Estimated by a model fitted to DFT

compound & space group & case & theory & binding energy for neutral defects (positive = bound) [eV] \\
\hline
4H-carborundum & P6₃mc & C-site Te paired with Si-site vanadium & ML-HSE & 2.13 \\